KRhSnS4 [Imma] by ML-DFT-r2SCAN => optical permittivity ε_opt 6.83
orthorhombic BeSiP₂ [Pmc2₁] by ML-r2SCAN and r2SCAN+rVV10 => optical permittivity ε_opt 8.7
orthorhombic H₆Pb₅C₅S₂N₆O₂ [P2₁2₁2₁] by ML-DFT-r2SCAN => optical permittivity ε_opt 4.87
rhombohedral Cu₃TaTeSe₃ [R3m] by ML-DFT-r2SCAN => optical permittivity ε_opt 7.01
monoclinic Pb₂MgUO₆ [P2₁/c] by ML-DFT-HSE06 => optical permittivity ε_opt 5.14
orthorhombic MgCoFeO₄ [Imma] by ML-r2SCANh => optical permittivity ε_opt 4.74
monoclinic Na₂Y₂ZrSe₆ [C2/m] by ML-r2SCAN+rVV10 and PBEsol+U => optical permittivity ε_opt 6.74
Be(SrO3)2·2H2O [P21/c] by ML-r2SCAN and r2SCAN+rVV10 => optical permittivity ε_opt 2.62
monoclinic CaNbF₆ [C2/m] by ML-DFT-HSE06 => optical permittivity ε_opt 1.93
triclinic Bi₂FeGaO₆ [P1] by ML-HSE06, on the structure from r2SCAN+U => optical permittivity ε_opt 5.42
monoclinic ZrMnTc₂Te₂O₁₂ [P2/c] by ML-r2SCANh => optical permittivity ε_opt 4.98
triclinic Ra₂FeTeO₆ [P-1] by ML-DFT-HSE06 => optical permittivity ε_opt 4.04
K3RuS3 [P213] by ML-DFT-HSE06 => optical permittivity ε_opt 4.08
monoclinic CaAg(CO₃)₂ [C2/c] by ML-DFT-HSE06 => optical permittivity ε_opt 4.59
orthorhombic Tb₃GaO₆ [Cmc2₁] by ML-r2SCANh => optical permittivity ε_opt 3.75
monoclinic PdGeS₃ [C2/m] by ML-DFT-r2SCAN => r2SCAN-calculated ε_inf 6.92
tetragonal LiAgCdGeS₄ [I-4] by ML-DFT-r2SCAN => optical permittivity ε_opt 5.42
hexagonal YInO₃ [P6₃cm] by ML-DFT-HSE06 => optical permittivity ε_opt 3.85
Nb2SnO6 [Pbcn] by ML-HSE06, on the structure from r2SCAN => HSE06 electronic dielectric constant 5.31
rhombohedral RbNa₄LaSi₄O₁₂ [R-3m] by ML-DFT-HSE06 => optical permittivity ε_opt 2.53
TaS3 [P-1] by ML-r2SCAN and r2SCAN+rVV10 => optical permittivity ε_opt 9.8
monoclinic YSbSe₄ [C2/c] by ML-DFT-r2SCAN => optical permittivity ε_opt 9.1
monoclinic Ag₅TaO₅ [C2/c] by ML-DFT-r2SCAN => optical permittivity ε_opt 6.25
Ca4Tl6O12Se [I-43m] by ML-DFT-HSE06 => optical permittivity ε_opt 4.38